Rough figures, taken from calculations and perturbed at random

α-Al2O3, nearest-neighbor pair of La on the Al site and substitutional Ge on the Al sublattice by approximate HSE06 => reaction energy gain for Ge_Al(-1) + La_Al(0) → Ge_Al–La_Al(-1) 0.16 eV
HfZrO4 [Pc], Ga_Hf substitution next to Mg at a Hf site, an ordered alloy by approximate HSE06 => binding energy (attraction positive) for Ga_Hf(-1) + Mg_Hf(-2) → Ga_Hf–Mg_Hf(-3) -0.3 eV
4H-SiC, nearest-neighbor pair of a hydrogen atom at an interstitial site and a vacancy on the silicon site by approximate HSE06 (remark: v_Si–H_i can rearrange into a lower defect; v_Si can rearrange into a lower defect) => binding energy (positive if they attract) (Fermi level at mid-gap) 3.85 eV
monoclinic HfO2 [P21/c], nearest-neighbor pair of Sr replacing a Hf atom and S replacing an O atom by approximate HSE06 => binding energy (positive if they attract) (S_O(+2) + Sr_Hf(-2) → S_O–Sr_Hf(0)) 1.52 eV